Surrogate-model predictions for real and hypothetical materials:

monolayer ZrS2 on Co(10-10) by ML-r2SCAN+rVV10 -> unrelaxed W_sep 1.79 J m-2
Ir (111) contact to monolayer GeS by ML-r2SCAN+rVV10 -> unrelaxed W_sep 2.16 J m-2